ML estimates for real and hypothetical materials.

Formula  Method  Remark  Mean coordination of the cations
a-Ta17.4Si11.3Sn1.8O69.6  ML-r2SCAN+rVV10  a learned potential made the glass  4.91